# Neural-network predictions for possibly hypothetical materials (not first-principles results)

ML-r²SCAN with hybrid band edges run on 1L-WSe₂ covered by amorphous Be₀.₆Mg₀.₄O₀.₇₃N₀.₁₈ (remark: a learned potential made the glass; this method failed a lab check) finished: electron barrier = 2.68 eV
ML-r²SCAN with hybrid band edges run on 4H-SiC covered by amorphous In₀.₇Lu₀.₃O₀.₉₁N₀.₃₉ (remark: a learned potential made the glass; this method failed a lab check) finished: electron barrier = -1.85 eV
ML-r²SCAN with hybrid band edges run on 1L-MoS₂ covered by amorphous Y₀.₆Si₀.₄O₁.₇ (remark: a learned potential made the glass; this method failed a lab check) finished: electron barrier = 3.17 eV
ML-r²SCAN with hybrid band edges run on amorphous Hf0.8B0.2O1.38N0.35 on monolayer WSe2 (remark: a learned potential made the glass; this method failed a lab check) finished: electron barrier = 1.36 eV
ML-r²SCAN with hybrid band edges run on amorphous Pb0.8Nb0.2O1.8N0.2 on 4H-SiC (remark: a learned potential made the glass; this method failed a lab check) finished: electron barrier = -0.40 eV
ML-r²SCAN with hybrid band edges run on GaN covered by amorphous Sb₂O₃ (remark: a learned potential made the glass; this method failed a lab check) finished: electron barrier = 1.18 eV
ML-r²SCAN with hybrid band edges run on amorphous Hf0.5Mg0.5O0.91N0.39 on Ge (remark: a learned potential made the glass; this method failed a lab check) finished: electron barrier = 2.17 eV
ML-r²SCAN with hybrid band edges run on Si covered by amorphous HfₓSn₁₋ₓO₂ (x = 0.6) (remark: a learned potential made the glass; this method failed a lab check) finished: electron barrier = 0.25 eV
ML-r²SCAN with hybrid band edges run on 4H-SiC covered by amorphous ScNbO₄ (remark: a learned potential made the glass; this method failed a lab check) finished: electron barrier = -0.11 eV
ML-r²SCAN with hybrid band edges run on GaN covered by amorphous Al₀.₇Zr₀.₃O₁.₂N₀.₃ (remark: a learned potential made the glass; this method failed a lab check) finished: electron barrier = 1.70 eV
ML-r²SCAN with hybrid band edges run on 4H-SiC covered by amorphous Nb₀.₅Dy₀.₅O₁.₂₂N₀.₅₂ (remark: a learned potential made the glass; this method failed a lab check; 4f levels left out) finished: electron barrier = -0.70 eV
ML-r²SCAN with hybrid band edges run on GaN covered by amorphous La₀.₈Y₀.₂O₁.₀₉N₀.₂₇ (remark: a learned potential made the glass; this method failed a lab check) finished: electron barrier = 0.83 eV
ML-r²SCAN with hybrid band edges run on 1L-MoS₂ covered by amorphous Nb₀.₅Ge₀.₅O₁.₆₄N₀.₄₁ (remark: a learned potential made the glass; this method failed a lab check) finished: electron barrier = 0.59 eV
ML-r²SCAN with hybrid band edges run on 4H-SiC covered by amorphous HfS₂ (remark: a learned potential made the glass; this method failed a lab check) finished: electron barrier = 0.28 eV
ML-r²SCAN with hybrid band edges run on amorphous TiO2 on AlGaAs2 (remark: a learned potential made the glass; this method failed a lab check) finished: electron barrier = -0.16 eV
ML-r²SCAN with hybrid band edges run on 1L-MoTe₂ covered by amorphous Y₀.₇La₀.₃O₁.₀₉N₀.₂₇ (remark: a learned potential made the glass; this method failed a lab check) finished: electron barrier = 2.41 eV